La6Co9Si2Sn (Cmmm)
functional: ML-DFT (r2SCAN)
interband contribution to ε2 at 5 eV: 7.65

CuAg5 (C2/m)
functional: ML-DFT (r2SCAN)
interband contribution to ε2 at 5 eV: 3.98

ErPtZn (Pnma)
functional: ML-DFT (r2SCAN)
interband contribution to ε2 at 5 eV: 6.58

YCuAg (C2/m)
functional: ML-DFT (r2SCAN)
interband contribution to ε2 at 5 eV: 5.58

Ti2CuZnSi2 (Pmn21)
functional: ML-DFT (r2SCAN)
interband contribution to ε2 at 5 eV: 12.9

ZrTa7ZnIn7 (P213)
functional: ML-DFT (r2SCAN)
interband contribution to ε2 at 5 eV: 11.9

ZrNi2Zn (Fm-3m)
functional: ML-DFT (r2SCAN)
interband contribution to ε2 at 5 eV: 9.7

Ni6Cr5 (Ibam)
functional: ML-DFT (r2SCAN)
interband contribution to ε2 at 5 eV: 7.55

Zr3Cu2Ga3 (P-62m)
functional: ML-DFT (r2SCAN)
interband contribution to ε2 at 5 eV: 10.5

WMo6Cr (P4/mmm)
functional: ML-DFT (r2SCAN)
interband contribution to ε2 at 5 eV: 20.1

As5Ge3S (P63/mcm)
functional: ML-DFT (r2SCAN)
interband contribution to ε2 at 5 eV: 10.8

ScGaZn10 (Pmmm)
functional: ML-DFT (r2SCAN)
interband contribution to ε2 at 5 eV: 4.42